The following values are all machine-learning estimates of the named functional's results, rather than calculations or measurements. Some random noise has been added.

Entry for a layer of Ag(111) on a substrate of YB6(111) (calcium hexaboride structure) with 11.5 atoms/nm² of P sandwiched between them (remark: this method has passed no lab check, and failed one on pairs that react): ML-estimated r²SCAN+rVV10 relaxed separation energy per unit area = 0.9 J m-2.
If you need the impurity-modified work of separation for a film of Cu(001) on VN(110) (rock salt structure) with C at 1/4 monolayer coverage at the interface (remark: not checked against measurements), ML-estimated r2SCAN gives 2.0 J m-2.
The short answer is that the ML-estimated r2SCAN relaxed film-substrate work of separation for Ga(010) in contact with WSi2(101) (molybdenum disilicide structure) across an interface containing a sheet density of 6.2e14 O atoms per cm² (remark: not checked against measurements) is 1.3 J m-2.
For N-ended TaN(10-12) (tungsten carbide structure) coated with NiAl(110), with 8.0 atoms of O per square nanometre at the boundary (remark: this method has passed no lab check, and failed one on pairs that react), the interfacial work of separation expected from ML-estimated r²SCAN+rVV10 is about 1.4 J m-2.
Here the relaxed separation energy per unit area for ZrO2(111) (baddeleyite structure) covered first with a sheet density of 4.0e14 N atoms per cm² and then with RuAl(110) (remark: not checked against measurements) is given by ML-estimated r2SCAN as 1.5 J m-2.
Density functional theory with ML-estimated r2SCAN puts the impurity-modified work of separation for the Cd(0001)/Al2O3(100) (β-gallia structure) interface with Ti at an areal density of 3.1 nm^-2 (remark: not checked against measurements) at 0.4 J m-2.
For the relaxed separation work for the NiAl(110)/NbN(001) (rock salt structure) interface after the addition of Cl at a dose of 3.4e14 cm^-2 (remark: this method has passed no lab check, and failed one on pairs that react), the ML-estimated r²SCAN+rVV10 value is 0.3 J m-2.
Within the ML-estimated r2SCAN approximation, the interfacial work of separation for TiAl(101) deposited over an amount of Al equivalent to 0.93 ML on Al-ended Ti2AlN(0001) (211 MAX structure) (remark: not checked against measurements) takes the value 2.0 J m-2.
Method: ML-estimated r2SCAN; property: relaxed separation work (lower of the values for leaving the impurity on the film or on the substrate); structure: Co(0001)/TiO2-ended SrTiO3(001) (cubic perovskite structure) with N at a coverage of 0.67 ML between film and substrate (remark: not checked against measurements); value: 0.04 J m-2.
For a system consisting of Cu3Au(111) on Ni2Si(101) (Co2Si structure) with an amount of Ti equivalent to 0.81 ML where the two meet (remark: this method has passed no lab check, and failed one on pairs that react), the ML-estimated r²SCAN+rVV10 interfacial work of separation is 4.0 J m-2.
For reference, the ML-estimated r²SCAN+rVV10 work of separation (relaxed separated slabs minus the joined interface, per unit area, with the impurity on its preferred side) for the Ag(111)/ReB2(11-20) (rhenium diboride structure) interface after the addition of a sheet density of 5.3e14 O atoms per cm² (remark: this method has passed no lab check, and failed one on pairs that react) is 1.7 J m-2.
Evaluating the relaxed work of separation (impurity left on the energetically preferred surface) for the CuAu(101)/B-ended NbB2(0001) (aluminium diboride structure) interface with F at 0.56 monolayer coverage (remark: this method has passed no lab check, and failed one on pairs that react) with ML-estimated r²SCAN+rVV10 gives 0.43 J m-2.
